Values estimated by a neural network for possibly hypothetical materials (not simulated directly)

Task: estimate the ML-r²SCAN result for ordered ZrIn0.5Ga0.5 (P2_1/m, monoclinic).
Answer: reflectivity for light of wavelength 650 nm 46.7 %

Task: estimate the ML-r²SCAN result for HfBe2 (Fd-3m).
Answer: reflectivity for light of wavelength 650 nm 60.4 %

Q: What does ML-r²SCAN give for Sn2Co4Zn2C (I4/mmm, tetragonal)?
A: The reflectivity for light of wavelength 650 nm is 50.6 %.

Q: What does ML-r²SCAN give for Sc2Pd3Au4 (Pm, monoclinic)?
A: The reflectivity for light of wavelength 650 nm is 48.3 %.

Q: What does ML-r²SCAN give for SrRhGe2 (Cmcm, orthorhombic)?
A: The reflectivity for light of wavelength 650 nm is 53.8 %.

Q: What does ML-r²SCAN give for NbTi2Au2 (I4/mmm, tetragonal)?
A: The reflectivity for light of wavelength 650 nm is 57.6 %.

Q: What does ML-r²SCAN give for Sr6GaSn (I4/mmm, tetragonal)?
A: The reflectivity for light of wavelength 650 nm is 64.1 %.

Q: What does ML-r²SCAN give for ZrSn (Fm-3m, cubic)?
A: The reflectivity for light of wavelength 650 nm is 47.8 %.

Task: estimate the ML-r²SCAN result for Ir3Ga4 (P-6m2, hexagonal).
Answer: reflectivity for light of wavelength 650 nm 55.7 %

Q: What does ML-r²SCAN give for BaY2Ag2Zn2 (R-3m)?
A: The reflectivity for light of wavelength 650 nm is 60.0 %.

Q: What does ML-r²SCAN give for Sr2Y8IrPtAu4 (P1, triclinic)?
A: The reflectivity for light of wavelength 650 nm is 54.5 %.

Q: What does ML-r²SCAN give for LaHf2CuAs4 (Cmcm, orthorhombic)?
A: The reflectivity for light of wavelength 650 nm is 46.1 %.

Q: What does ML-r²SCAN give for ScMg3In2 (C2/m)?
A: The reflectivity for light of wavelength 650 nm is 65.0 %.

Q: What does ML-r²SCAN give for VFe11 (Immm, orthorhombic)?
A: The reflectivity for light of wavelength 650 nm is 56.8 %.

Task: estimate the ML-r²SCAN result for Hf4Fe5Zn (P4/mmm, tetragonal).
Answer: reflectivity for light of wavelength 650 nm 51.8 %

Task: estimate the ML-r2SCAN+rVV10 result for CrAs2Se6 (R3, rhombohedral).
Answer: reflectivity for light of wavelength 650 nm 31.1 %

Task: estimate the ML-r²SCAN result for SrCuIn6 (P4/mmm, tetragonal).
Answer: reflectivity for light of wavelength 650 nm 64.8 %

Task: estimate the ML-r²SCAN result for Y15Nb5Zn3In12Rh (Cmcm, orthorhombic).
Answer: reflectivity for light of wavelength 650 nm 55.0 %

Q: What does ML-r²SCAN give for CaY3Ag4 (P4/mmm, tetragonal)?
A: The reflectivity for light of wavelength 650 nm is 57.0 %.

Q: What does ML-r²SCAN give for FeNi24Bi3Pt4 (Cm, monoclinic)?
A: The reflectivity for light of wavelength 650 nm is 67.4 %.

Q: What does ML-r2SCAN+rVV10 give for Y5BiTe4 (C2/m, monoclinic)?
A: The reflectivity for light of wavelength 650 nm is 19.6 %.

Task: estimate the ML-r²SCAN result for Tm14TiAg35PoRh7 (Pbam, orthorhombic).
Answer: reflectivity for light of wavelength 650 nm 59.7 %

Q: What does ML-r²SCAN give for TcAgIn (P4/nmm, tetragonal)?
A: The reflectivity for light of wavelength 650 nm is 62.5 %.

Task: estimate the ML-r²SCAN result for PdSi2Au (P4/mmm, tetragonal).
Answer: reflectivity for light of wavelength 650 nm 66.7 %